Machine-learning estimates, not calculations

Au, vacancy-mediated vanadium diffusion on the Au sublattice | ML-predicted DFT (r2SCAN) | migration barrier: 0.71 eV
Ti, vacancy-assisted Hf on Ti sites (with V_Ti), hcp | ML-predicted r2SCAN | rate-limiting migration barrier: 0.71 eV
ZrSiO4, diffusing S interstitials in charge state +2, zircon-type | surrogate r2SCAN | energy barrier for diffusion (excluding formation): 1.33 eV
C (Fd-3m), vacancy-mediated Al diffusion, diamond-cubic, on C's site, paired with a vacancy of C, charge -1 | ML-estimated r2SCAN | migration energy: 8.08 eV
ZrO2, Ag interstitial in the 0 charge state, monoclinic | estimated HSE06 | migration barrier: 1.96 eV
orthorhombic disilicon dinitride oxide (Cmc21), vanadium hopping between interstitial positions, orthorhombic, q=+1 | ML-estimated r2SCAN | migration barrier: 0.6 eV
zinc-blende ZnSe, P_Se + V_Se complex in charge state +1 | ML-r2SCAN | rate-limiting migration barrier: 1.65 eV
zinc-blende GaAs, interstitially diffusing Re with charge +1 | estimated HSE06 | diffusion barrier: 1.06 eV
ZnS (F-43m), migration of interstitial F, zinc-blende, charge -1 | ML-estimated HSE06 | migration barrier: 1.11 eV
BN, Co atom at an interstitial site with charge +1, hexagonal | estimated HSE06 | kinetic barrier to long-range diffusion: 0.18 eV
rock-salt MgO, C(O) diffusing via V(O) [+2] | ML-r2SCAN | migration energy: 2.5 eV
HfZrO4, interstitial Mn atom [+4], ordered ferroelectric | estimated HSE06 | migration barrier: 2.42 eV